Surrogate-model predictions

| Compound | Case | Method | Charge-conserving binding energy for W_Hf(-6) + Cr_i(-2) → W_Hf–Cr_i(-8) [eV] |
|---|---|---|---|
| polar orthorhombic HfO2 | nearest-neighbour pair of one W atom in place of a host Hf atom and the Cr interstitial | ML-estimated HSE06 | -0.13 |